Surrogate-model predictions

| Formula | Space group | System | Method | Remark | Result |
|---|---|---|---|---|---|
| monoclinic ZrO2 | - | extra Li atom between lattice sites paired with an interstitial Ni atom at nearest-neighbour distance | ML-estimated HSE06 | shallow levels aren't counted | (+3/+2) level measured from the valence band maximum 2.09 eV |
| monoclinic HfO2 | - | B on Hf's site next to Sn on Hf's site | ML-HSE06 | - | complex binding energy, B_Hf(0) + Sn_Hf(0) → B_Hf–Sn_Hf(0) 0.25 eV |
| wurtzite GaN | P63mc | single Ga interstitial adjacent to a single Be interstitial | ML-HSE06 | - | fixed-charge binding energy for Be_i(+2) + Ga_i(+1) → Be_i–Ga_i(+3) -0.6 eV |
| h-BN | - | 1NN complex of the W_B substitutional defect with C on the N sublattice | ML-estimated HSE06 | shallow levels aren't counted | ε(0/-1) − E_V 5.16 eV |
| 4H-SiC | - | substitutional Bi on the C site next to La at a site normally held by C | ML-predicted HSE06 | - | energy released by the reaction Bi_C(+1) + La_C(0) → Bi_C–La_C(+1) 0.75 eV |
| Al2O3 | R-3c | phosphorus migration by the interstitial mechanism, corundum, charge +1 | ML-estimated r2SCAN | - | migration energy 2.05 eV |
| β-Si3N4 | - | complex of the Lu-on-Si substitution and C on the Si sublattice at nearest-neighbour separation | ML-HSE06 | shallow levels aren't counted | transition level above valence band (-2/-3) 4.7 eV |
| silicon | - | Pd at a site normally held by Si with one H atom in place of a host Si atom as its nearest neighbour | ML-predicted HSE06 | - | stabilization energy of the pair in H_Si(-1) + Pd_Si(-1) → H_Si–Pd_Si(-2) 1.46 eV |
| alpha-quartz SiO2 | - | nearest-neighbour pair of the Fe_Si substitutional defect and one Zr atom in place of a host Si atom | ML-predicted HSE06 | - | fixed-charge binding energy for Fe_Si(+1) + Zr_Si(0) → Fe_Si–Zr_Si(+1) 0.33 eV |